Estimated by a model fitted to DFT

- α-Al2O3 (space group R-3c), La on Al's site next to interstitial Na: ML-HSE06 binding energy (positive if they attract) (Fermi level at the conduction band's bottom) 0.79 eV
- zinc-blende ZnSe (space group F-43m), interstitial Ni atom and the W_Zn substitutional defect side by side: ML-predicted HSE06 (remark: shallow levels aren't counted) ε(0/-1) measured down from the conduction band edge 0.17 eV
- monoclinic HfO2, complex of Ag substituting for Hf and a Sr atom occupying a Hf site: surrogate HSE06 binding energy (positive if they attract) (Ag_Hf(-1) + Sr_Hf(0) → Ag_Hf–Sr_Hf(-1)) 1.32 eV
- In2O3 (space group Ia-3), W on interstitial sites in charge state +3, bixbyite: ML-predicted r2SCAN migration energy 1.71 eV
- ZnTe (space group F-43m), interstitially diffusing Se in charge state 0, zinc-blende: ML-predicted HSE06 migration barrier 0.75 eV
- LiTaO3 (space group R3c), mobile interstitial Au carrying total charge +2, rhombohedral: ML-estimated r2SCAN energy barrier for diffusion (excluding formation) 1.55 eV
- monoclinic ZrO2 (space group P21/c), complex of Be on the Zr site and substitutional In on the Zr sublattice: ML-predicted HSE06 complex binding energy with E_F at mid-gap -0.1 eV
- cubic diamond (C), one Be atom in place of a host C atom next to one Ti atom in place of a host C atom: estimated HSE06 charge-conserving binding energy for Be_C(0) + Ti_C(0) → Be_C–Ti_C(0) 4.03 eV